Within ML-r2SCAN+rVV10, from the Fermi surface, RuMn3TiP4 (C2/m, #12) is found to have an average Drude plasma frequency of 2.1 eV.
Within ML-HSE06 hybrid DFT, AgSr5Se6 (Im-3, #204) is found to have a predicted energy gap of 0.0 eV.